Rough figures, taken from calculations and perturbed at random

When Mg on In's site next to N on O's site in bixbyite In2O3 (space group Ia-3) is calculated with approximate hybrid DFT (HSE06), the transition level ε(+1/-1) measured from the VBM is 2.18 eV.

When Sc replacing Mg adjacent to Ga replacing Mg in periclase (magnesia) is calculated with approximate hybrid DFT (HSE06), the transition level ε(0/-1) measured from the VBM is 6.04 eV.

We ran approximate hybrid DFT (HSE06) on Ca replacing Zr adjacent to Al replacing Zr in monoclinic zirconium oxide (remark: the host may rearrange around Al_Zr–Ca_Zr(-1)) and found that its transition level ε(-1/-3) measured from the VBM is 2.35 eV.

When C on O's site next to F on O's site in α-quartz SiO2 (space group P3221) is calculated with approximate hybrid DFT (HSE06) (remark: C_O–F_O(+1) has rearranged away from the named sites; C_O–F_O(0) has rearranged away from the named sites), the transition level ε(+1/0) measured from the VBM is 1.24 eV.

When Te on Si's site next to interstitial F in diamond cubic Si (space group Fd-3m) is calculated with approximate hybrid DFT (HSE06), the transition level ε(+1/0) measured from the VBM is 1.06 eV.

When Hf replacing La adjacent to Ge replacing La in hexagonal lanthanum(III) oxide (space group P-3m1, #164) is calculated with approximate hybrid DFT (HSE06) (remark: the host may rearrange around Ge_La–Hf_La(0); the host may rearrange around Ge_La–Hf_La(-2)), the transition level ε(0/-2) measured from the VBM is 4.16 eV.

We ran approximate hybrid DFT (HSE06) on C on O's site next to In on Ga's site in β-Ga2O3 (space group C2/m) (remark: the host may rearrange around C_O–In_Ga(+2)) and found that its transition level ε(+3/+2) measured from the VBM is 1.69 eV.

When La replacing Hf in HfO<sub>2</sub> (hafnium dioxide) (space group Pca2<sub>1</sub>, #29) is calculated with approximate hybrid DFT (HSE06), the transition level ε(0/-1) measured from the VBM is 1.1 eV.